None of the values below was calculated or measured; each is a machine-learned estimate of what the named method would yield. Some random noise has been added.

As for Bi at a site normally held by Si at the interface of Si (110) with an overlayer of WGe2 (MoSi2 type) (remark: an idealized interface), the segregation energy (minimum dopant energy over interface sites minus its energy within the semiconductor) with estimated r2SCAN comes out at -1.1 eV.
System: the Sc interstitial placed at the Zr5Ge3-on-Ge (110) interface (remark: an idealized interface); functional: estimated r2SCAN; segregation energy (best interface site versus semiconductor bulk, negative values favour pile-up): about -2.5 eV.
We consider Pt in an interstitial position next to a Ca substitutional on Si in zincblende SiC, for which the estimated HSE06 binding energy (positive if they attract) (between neutral defects) is 3.3 eV.
The table lists the estimated r2SCAN+rVV10 relaxed separation work for Zr-ended ZrB2 (0001) (aluminium diboride structure) coated with Sr (001), with O at 12.5 atoms per nm² at the boundary (remark: this method has passed no lab check, and failed one on pairs that react) as 2.3 J/m2.
For the binding energy Eb (neutral pair from neutral constituents, energy released on pairing) of Ag_i–C_i in gallium nitride (GaN), estimated HSE06 yields about 2.29 eV.
